# Neural-network predictions for materials that may not exist (not first-principles results)

[ML-r²SCAN with HSE06 band edges] rhombohedral Bi2ZnZrO6 [R3], zirconium monovacancy (V_Zr) (remark: further charges may be stable): transition level above valence band (+1/0) = 1.00 eV
[ML-DFT-HSE06] monoclinic LaV3O9 [P2_1/m], molybdenum substituting for vanadium (Mo_V) (remark: further charges may be stable): transition level above valence band (+1/0) = 3.18 eV